Within ML-r²SCAN+rVV10, a film of CsH (111) on LuTaO4 (010) is found to have an interfacial dipole energy of -1.04 eV.
a film of ScNbO4 (010) on Ca2V2O7 (101) was studied in ML-r²SCAN+rVV10, where its interfacial dipole energy equals 0.57 eV.
Within ML-r²SCAN+rVV10, Im-3m Cr(111) on Fm-3m KBr(100) is found to have an interfacial dipole energy of 1.85 eV.
Within ML-r²SCAN+rVV10, a film of PbTe (100) on LiCl (100) is found to have an interfacial dipole energy of 0.17 eV.
P6/mmm TaB2(10-11) on I-42d CuGaTe2(110) was studied in ML-r²SCAN+rVV10, where its interfacial dipole energy equals 0.10 eV.
a film of TaMoN (001) on In2O3 (110) was studied in ML-r²SCAN+rVV10, where its interfacial dipole energy equals -1.12 eV.
Within ML-r²SCAN+rVV10, a film of CaPtO3 (010) on ZnAs (001) is found to have an interfacial dipole energy of -1.12 eV.
a film of Al (100) on LiNbO3 (11-20) was studied in ML-r²SCAN+rVV10, where its interfacial dipole energy equals 0.13 eV.